{"formula": "CdSc₆O₄(AsO₄)₄", "sg": "P1̄, triclinic", "xc": "ML-r2SCAN shifted to the HSE06 gap + SOC", "refractive index n (λ = 589 nm)": 1.93}
{"formula": "In4SnS7", "sg": "Pc", "xc": "ML-r2SCAN+rVV10 shifted to the HSE06 gap", "refractive index n (λ = 589 nm)": 2.56}